Estimated by a model fitted to DFT

Calculations on NaI(110) [Fm3̄m] grown on Rb₂Se(110) [Fm3̄m] with ML-predicted r2SCAN+rVV10 yield an ideal work of separation of 0.4 J m-2.
Calculations on the Pt₃Sn(111)/GaN(101̄0) (wurtzite structure) interface with ML-predicted r2SCAN+rVV10 (remark: this method failed its lab check) yield an ideal work of separation of 2 J m-2.
With ML-predicted r2SCAN+rVV10, we obtain for HfSi₂(010) [Cmcm] grown on SrF₂(111) [Fm3̄m] (remark: this method failed a lab check: work of separation) an ideal work of separation of 0.8 J m-2.
With ML-predicted r2SCAN+rVV10, we obtain for Zr₂Ni(110) [I4/mcm] grown on CuAlSe₂(101) [I4̄2d] (remark: this method failed a lab check: work of separation) an ideal work of separation of 2.5 J m-2.
Calculations on Os(101̄0) [P6₃/mmc] grown on ZrSi₂(010) [Cmcm] with ML-predicted r2SCAN+rVV10 yield an ideal work of separation of 4.8 J m-2.
With ML-predicted r2SCAN+rVV10, we obtain for LuIr₂(110) [Fd3̄m] grown on MgAu(100) [Pm3̄m] an ideal work of separation of 3.3 J m-2.
Calculations on PtAl(100) [P2₁3] grown on Ru₇B₃(101̄0) [P6₃mc] with ML-predicted r2SCAN+rVV10 yield an ideal work of separation of 3.4 J m-2.
With ML-predicted r2SCAN+rVV10, we obtain for HoHg(100) [Pm3̄m] grown on PdTe₂(0001) [P3̄m1] an ideal work of separation of 2.7 J m-2.
With ML-predicted r2SCAN+rVV10, we obtain for SnO₂(100) [P4₂/mnm] grown on Bi₂Al₄O₉(010) [Pbam] an ideal work of separation of 0.3 J m-2.
Calculations on the AgMg(110)/SrO(110) (rock salt structure) interface with ML-predicted r2SCAN+rVV10 (remark: this method failed a lab check: a work of adhesion's change between two substrates) yield an ideal work of separation of 1.4 J m-2.
With ML-predicted r2SCAN+rVV10, we obtain for Nb₃Sn(110) [Pm3̄n] grown on La₂BiO₂(101) [I4/mmm] an ideal work of separation of 2.4 J m-2.
Calculations on YIr₂(110) [Fd3̄m] grown on CoSi(100) [P2₁3] with ML-predicted r2SCAN+rVV10 yield an ideal work of separation of 4.3 J m-2.